Rough figures, taken from calculations and perturbed at random.

When a silicon-for-gallium substitution adjacent to an oxygen interstitial in InGaZnO4 (P2/m, compositionally ordered alloy) is treated with approximate r²SCAN, the metastable acceptor level (−/0) above Ev is about 1.55 eV.
For a system consisting of monolayer PtS2 stacked on monolayer Mo0.25W0.75Se2 (remark: this method failed a lab check: barrier for holes), the approximate r²SCAN+rVV10 with HSE06 band edges valence band lineup (Mo0.25W0.75Se2 measured from PtS2) is about 1.4 eV.
For the interface segregation energy E_seg with respect to bulk Ge of Na as an interstitial at the interface of Ge on Si(111) (1.95×10¹⁴ per cm²), approximate r²SCAN yields about -0.16 eV.
Result for P on Si's site next to Sb on Si's site in diamond cubic Si (Fd-3m), approximate r²SCAN level, double donor level (+/2+) above Ev: -0.10 eV.
Approximate HSE predicts the partition energy in AlN relative to GaN for the As-on-N substitutional defect at the interface of AlN on (0001)-oriented GaN (2.85×10¹⁴/cm²) to be 1.29 eV.
In approximate r²SCAN+rVV10 with HSE06 band edges, the valence band lineup (ZnGa2O4 measured from AlInAs2) associated with the Fd-3m ZnGa2O4(110)/P-4m2 AlInAs2(112) [zincblende (110)] heterointerface is -3.12 eV.
If you need the energy of segregation to the interface from within Si0.5Ge0.5 for Br_i at the Si0.5Ge0.5/Ge(001) heterointerface (1.55×10¹⁴/cm²) (remark: the alloy is an ordered stand-in), approximate HSE gives 0.0 eV.
The approximate r²SCAN (VASP, unrelaxed) value of the shift in the Schottky barrier for electrons for the As-doped a-Ti0.33Si0.67/Si contact (sample 3, dopant on Si site 1 in plane 4, with 4 Si neighbors) is -0.9 eV.
For the valence band lineup (Ge measured from Si) for the Ge/Si(001) interface, the approximate r²SCAN value is 0.82 eV.
Based on approximate r²SCAN, the Em along [0 1 0] for hafnium diffusing interstitially in Al2O3 (C2/m, θ-phase, +2 charge state) (remark: r2SCAN's barrier changed by +0.30 eV from the smaller supercell to the larger, so it may not be converged in the cell's size) is estimated at 2.47 eV.
Estimated pair binding energy for neutral pair from neutral constituents (energy released on pairing) for a gallium antisite on the arsenic site adjacent to a nitrogen-for-arsenic substitution in GaAs (approximate HSE): about 0.53 eV.
Turning to Ge on (110) Si with B substitution for either Ge or Si at the interface (0.8×10¹⁴/cm²), the approximate r²SCAN interface segregation energy E_seg with respect to bulk Ge amounts to 0.2 eV.
We consider a sulfur-for-carbon substitution adjacent to a silicon monovacancy in 4H-SiC (P6_3mc) (remark: S_C–v_Si can rearrange into a lower defect; v_Si can rearrange into a lower defect), for which the approximate HSE pair binding energy for (S_C–V_Si) (q = -1) from S_C (q = +1) + V_Si (q = -2) (energy released on pairing) is 5.60 eV.
